Ag2 Ge1 Hg1 Te4 (space group Pc), Ag and Hg on each other's sites, charge: 0 | ML-DFT (r2SCAN) | site-exchange energy for two neighboring atoms: 0.10 eV
Bi1 Fr1 Mo2 O8 (space group P2/c) | ML-DFT (r2SCAN) | static dielectric constant κ: 19.5